Estimated by a model fitted to DFT

At the surrogate r2SCAN+rVV10 level, TiO2(100) [P4_2/mnm] with a Mo2N(001) [I4_1/amd] overlayer (remark: this method failed a lab check: work of separation) shows a work of separation W_sep of 1.8 J/m2.

At the surrogate r2SCAN+rVV10 level, RuO2(110) [P4_2/mnm] with a HgPo(100) [Fm-3m] overlayer shows a work of separation W_sep of 1.32 J/m2.

At the surrogate r2SCAN+rVV10 level, AlAs(110) [F-43m] with a CaMg2N2(10-11) [P-3m1] overlayer shows a work of separation W_sep of 0.73 J/m2.

At the surrogate r2SCAN+rVV10 level, Cu2GeSe3(010) [Cc] with a Ba2ZnO3(001) [C2/c] overlayer shows a work of separation W_sep of 0.93 J/m2.

According to surrogate r2SCAN+rVV10, Ba(110) on La2SiO5(−101) (X1 oxyorthosilicate structure) (remark: this method failed a lab check: a work of adhesion's change between two substrates) has a work of separation W_sep of 0.7 J/m2.

According to surrogate r2SCAN+rVV10, P63/mmc Hf(0001) on I4/mmm TaNi2(001) has a work of separation W_sep of 4.79 J/m2.

At the surrogate r2SCAN+rVV10 level, TiRu(111) [Pm-3m] with a Mo(100) [Im-3m] overlayer shows a work of separation W_sep of 4.88 J/m2.

According to surrogate r2SCAN+rVV10, Im-3m W(100) on Pnma Pt2Ge3(201) has a work of separation W_sep of 4.21 J/m2.

According to surrogate r2SCAN+rVV10, MoO3(100) [Pnma] with a Mo2GaC(0001) [P6_3/mmc] overlayer (remark: this method failed a lab check: work of separation) has a work of separation W_sep of 2.45 J/m2.

According to surrogate r2SCAN+rVV10, Co2Si(001) [Pnma] with a TiSi2(010) [Cmcm] overlayer has a work of separation W_sep of 4.45 J/m2.

At the surrogate r2SCAN+rVV10 level, BaAg5(11-21) [P6/mmm] with a Li(110) [Im-3m] overlayer shows a work of separation W_sep of 1.41 J/m2.

According to surrogate r2SCAN+rVV10, NdS2(100) [P2_1/c] with a VFeSb(100) [F-43m] overlayer has a work of separation W_sep of 2 J/m2.

According to surrogate r2SCAN+rVV10, Pnma TiSi(110) on I4/mmm NbPd3(001) has a work of separation W_sep of 3.72 J/m2.

At the surrogate r2SCAN+rVV10 level, CaSnO3(10-14) [R-3] with a Co2FeAl(110) [Fm-3m] overlayer (remark: this method failed a lab check: work of separation) shows a work of separation W_sep of 1.76 J/m2.

According to surrogate r2SCAN+rVV10, YNbO4(22-1) [C2/c] with a WN(0001) [P-6m2] overlayer (remark: this method failed a lab check: work of separation) has a work of separation W_sep of 2.06 J/m2.

According to surrogate r2SCAN+rVV10, Pm-3m CuAu3(111) on Pmc21 AlGaN2(100) [wurtzite (11-20)] (remark: this method failed a lab check: work of separation) has a work of separation W_sep of 1.61 J/m2.